Estimated by a model fitted to DFT

At the ML-predicted hybrid DFT (HSE06) level, a pair made of substitutional boron on the aluminum site and a beryllium interstitial in wurtzite AlN [P6_3mc] shows a pairing energy (neutral pair from neutral constituents, energy cost of separating the pair) of 1.2 eV.
At the ML-predicted hybrid DFT (HSE06) level, a pair made of substitutional tantalum on the hafnium site and a carbon interstitial in o-HfO2 [Pca2_1] (remark: shallow levels aren't counted) shows a (3-/5-) charge transition level below the CBM of 0.48 eV.
At the surrogate hybrid DFT (HSE06) level, a pair made of the carbon self-interstitial and a copper interstitial in 4H-SiC shows a pairing energy (neutral pair from neutral constituents, energy cost of separating the pair) of 2.09 eV.
At the ML-estimated hybrid DFT (HSE06) level, C on P's site next to Ga on P's site in zinc-blende InP [F-43m] (remark: shallow levels aren't counted) shows a (3+/+) charge transition level below the CBM of 1.04 eV.
At the ML-predicted hybrid DFT (HSE06) level, a vacancy of O next to interstitial Cu in θ-Al2O3 [C2/m] (remark: shallow levels aren't counted) shows a (4+/3+) charge transition level above the VBM of 1.11 eV.
At the ML-hybrid DFT (HSE06) level, a pair made of substitutional tellurium on the oxygen site and a copper interstitial in quartz (SiO2) [P3_221] (remark: shallow levels aren't counted) shows a (3+/2+) charge transition level above the VBM of 0.31 eV.
At the ML-predicted hybrid DFT (HSE06) level, a pair made of a lattice vacancy and a chlorine interstitial in cubic diamond (C) (remark: shallow levels aren't counted) shows a (+/0) charge transition level above the VBM of 0.92 eV.
At the ML-predicted hybrid DFT (HSE06) level, a pair made of the gallium vacancy and an oxygen interstitial in wurtzite GaN [P6_3mc] shows a pairing energy (E_F = E_v + E_g/2, energy cost of separating the pair) of 2.24 eV.
According to ML-predicted hybrid DFT (HSE06), a pair made of substitutional silicon on the nitrogen site and a chlorine interstitial in h-BN has a pairing energy (neutral pair from neutral constituents, energy cost of separating the pair) of 3.83 eV.
At the estimated hybrid DFT (HSE06) level, nitrogen interstitial migration in α-quartz GeO2 (q=0) shows a migration barrier of 1.42 eV.
At the surrogate DFT (r2SCAN) level, molybdenum interstitial migration in rutile TiO2 (q=+2) shows a migration barrier of 1.74 eV.
According to estimated hybrid DFT (HSE06), Be on Zr's site next to Ta on Hf's site in HfZrO4 [Pc] (an ordered alloy) (remark: shallow levels aren't counted) has a (3+/2+) charge transition level above the VBM of 0.34 eV.
According to surrogate DFT (r2SCAN), Ni migration by the interstitial mechanism in ZrO2 [P42/nmc] (tetragonal, charge 0) has a migration barrier of 1.31 eV.